Machine-learning estimates, not calculations

Task: estimate the ML-r²SCAN+rVV10 result for Pnma NiSi(001) on R-3 ZnPdF6(01-12) (remark: this method failed a lab check: work of separation).
Answer: ideal work of separation 3.66 J m-2

Q: What does ML-r²SCAN+rVV10 give for P42/mnm MoO2(001) on Pm-3m Sc3InN(100)?
A: The ideal work of separation is 3.09 J m-2.

Q: What does ML-r²SCAN+rVV10 give for Fm-3m Ag(100) on P6/mmm TiB2(10-11)?
A: The ideal work of separation is 2.29 J m-2.

Q: What does ML-r²SCAN+rVV10 give for CsH(100) on top of InTaO4(110)?
A: The ideal work of separation is 1.11 J m-2.